Estimates from a network trained on simulations for known or invented materials (not simulated directly)

compound & symmetry & functional & square root of the mean-square Fermi velocity [×10⁵ m/s] \\
\hline
Ni$_2$RhTi$_3$ & P2/m, #10 & ML-DFT-r2SCAN & 2.69 \\
BeCoP$_2$Zr$_4$ & Pmmn, #59 & ML-DFT-r2SCAN & 2.66 \\
ZrNiPtIn & F-43m & ML-DFT-r2SCAN & 4.36 \\
Al$_3$InNi$_2$Sc$_2$Y$_3$ & R$\bar{3}$m, #166 & ML-DFT-r2SCAN & 3.09 \\
Mo$_5$Nb$_6$V & Immm, #71 & ML-DFT-r2SCAN & 4.96 \\
MgGa4Ir & C2/m & ML-DFT-r2SCAN & 7.32 \\
GeRhScY & F$\bar{4}$3m, #216 & ML-DFT-r2SCAN & 5.81 \\
InPt$_{12}$Ti$_3$ & P$\bar{3}$m1, #164 & ML-DFT-r2SCAN & 3.03 \\
GaTl$_4$Y$_5$ & P4/mmm, #123 & ML-DFT-r2SCAN & 5.02 \\
Sc24Ni4Pd15Rh5 & P-62m & ML-DFT-r2SCAN & 3.71 \\
MgIr6Ge4 & R-3m & ML-DFT-r2SCAN & 6.35 \\
AlCa$_3$CuGe$_2$ScW$_3$ & P$\bar{4}$3m, #215 & ML-DFT-r2SCAN & 3.25 \\